A fitted model's guesses for materials that may not exist.

LiSm2Te5Y [P3m1], (11-20) face; ML-r2SCAN+rVV10; surface energy σ: 0.68 J/m²
YP5O14 (yttrium ultraphosphate) [C2/c], (4 2 -1) face; ML-DFT-r2SCAN; surface energy σ: 0.80 J/m²
BaCo2Ge2 [I4/mmm], (1 0 3) face; ML-DFT-r2SCAN; surface energy σ: 0.87 J/m²
TaTe3 [P2_1/m], (1 0 0) face; ML-r2SCAN+D4; surface energy σ: 0.18 J/m²
CdO2 (cadmium peroxide) [Pa-3], (2 1 0) face; ML-r2SCAN+rVV10; surface energy σ: 1.14 J/m²
Ti2RuC3 [Imm2], (114) surface; ML-DFT-r2SCAN; surface energy σ: 1.79 J/m²
ZrBi [Cmcm], (111) surface; ML-DFT-r2SCAN; surface energy σ: 0.83 J/m²
B4CeCo [Cmmm], (0 4 1) face; ML-DFT-r2SCAN; surface energy σ: 2.10 J/m²
ordered Zn0.4Cd0.6 [R-3m], (01-18) face; ML-DFT-PBEsol; surface energy σ: 0.56 J/m²
Co9H2Si4 [Fmm2], (0 0 1) face; ML-DFT-r2SCAN; surface energy σ: 1.78 J/m²
CuPTi [P-62m], (20-21) face; ML-DFT-r2SCAN; surface energy σ: 1.51 J/m²
Au3Cu3NpTa6 [P1], (0 1 2) face; ML-DFT-r2SCAN; surface energy σ: 2.03 J/m²
ordered BiOI0.5Br0.5 [P312], (11-22) face; ML-r2SCAN+rVV10; surface energy σ: 0.45 J/m²
MnPtS4 [Imma], (0 1 1) face; ML-DFT-r2SCAN; surface energy σ: 0.46 J/m²
Ti2ZrO6 [Pca21], (120) surface; ML-DFT-r2SCAN; surface energy σ: 1.26 J/m²
Cs2O4PbZn [I-4], (1 0 0) face; ML-DFT-r2SCAN; surface energy σ: 0.47 J/m²
Ag2Ba [I4/mmm], (1 0 3) face; ML-r2SCAN+rVV10; surface energy σ: 0.61 J/m²
LiPo2RbZn [I-4m2], (1 1 2) face; ML-r2SCAN+rVV10; surface energy σ: 0.35 J/m²
CInZr2 [P6_3/mmc], (0001) face; ML-DFT-r2SCAN; surface energy σ: 1.77 J/m²
CoCrO3 [R-3], (41-53) surface; ML-r2SCAN+rVV10; surface energy σ: 2.25 J/m²
SmMoSiV2 [P4/nmm], (001) surface; ML-DFT-r2SCAN; surface energy σ: 1.01 J/m²
Hg2MoO4 [C2/c], (001) surface; ML-DFT-r2SCAN; surface energy σ: 0.28 J/m²
AlCa2NbO6 [R-3], (11-20) face; ML-DFT-r2SCAN; surface energy σ: 1.39 J/m²
N3SrZr2 [I4/mmm], (1 1 4) face; ML-DFT-PBEsol; surface energy σ: 1.21 J/m²